Co3Ru3Mg2Ti4 (P4/mmm); ML-DFT-r2SCAN; net spin moment: 0.000 μB per atom